1. Hg2ZnF6 in No. 14: ML-r2SCAN hydrostatic pressure coefficient of the energy gap -10 meV/GPa
2. BiAgSe2 in No. 109: ML-r2SCAN hydrostatic pressure coefficient of the energy gap -19 meV/GPa
3. MgHfGe3O9 in R-3: ML-r2SCAN+rVV10 hydrostatic pressure coefficient of the energy gap 49 meV/GPa
4. Ca3MgTl3F20 in No. 42: ML-r2SCAN hydrostatic pressure coefficient of the energy gap -6 meV/GPa
5. BaTlLaWO6 in No. 2: ML-r2SCAN+U hydrostatic pressure coefficient of the energy gap -71 meV/GPa
6. Rb3Ru2Cl9 in P63/mmc: ML-r2SCAN+U+rVV10 hydrostatic pressure coefficient of the energy gap -41 meV/GPa
7. Ti3Ni4As4 in No. 121: ML-r2SCAN hydrostatic pressure coefficient of the energy gap 3 meV/GPa
8. NaYTiO4 in I-4m2: ML-r2SCAN hydrostatic pressure coefficient of the energy gap 15 meV/GPa
9. C16H6CuN10 in No. 14: ML-r2SCAN+rVV10 hydrostatic pressure coefficient of the energy gap -11 meV/GPa
10. CuC4Bi3O12 in No. 229: ML-r2SCAN hydrostatic pressure coefficient of the energy gap -20 meV/GPa
11. K2O (dipotassium monoxide) in No. 225: ML-r2SCAN hydrostatic pressure coefficient of the energy gap 120 meV/GPa
12. CsPaF6 in Cmme: ML-r2SCAN+rVV10 hydrostatic pressure coefficient of the energy gap -17 meV/GPa
13. Zr3H12Ga2N2Se7 in No. 4: ML-r2SCAN+rVV10 hydrostatic pressure coefficient of the energy gap -56 meV/GPa
14. Ba5Mn9Ni5O26 in No. 166: ML-r2SCAN+U hydrostatic pressure coefficient of the energy gap -4 meV/GPa
15. Be2Cu3As6Pd3O23 in No. 1: ML-r2SCAN hydrostatic pressure coefficient of the energy gap 6 meV/GPa
16. scheelite-type europium(III) vanadate: ML-r2SCAN hydrostatic pressure coefficient of the energy gap 14 meV/GPa